| Compound | Method | Grain boundary segregation free energy [eV] |
|---|---|---|
| F in Ti at 500 K | ML-r2SCAN | -0.2 |
| Ta dissolved in Au at 400 K | ML-r2SCAN | -0.2 |
| Au in Cu at 650 K | ML-r2SCAN | -0.3 |
| Ir dissolved in Al at 450 K | ML-r2SCAN | -0.6 |
| Ga dissolved in Al at 700 K | ML-r2SCAN | -0.2 |
| P dissolved in Al at 400 K | ML-r2SCAN | -0.6 |
| F dissolved in Ni at 550 K | ML-r2SCAN | -1.5 |
| Nb in Al at 700 K | ML-r2SCAN | -0.4 |
| In dissolved in Mo at 400 K | ML-r2SCAN | -1.0 |
| I dissolved in Rh at 650 K | ML-r2SCAN | -1.3 |
| B dissolved in Ta at 600 K | ML-r2SCAN | -2.6 |
| Rh dissolved in Pt at 700 K | ML-r2SCAN | 0.1 |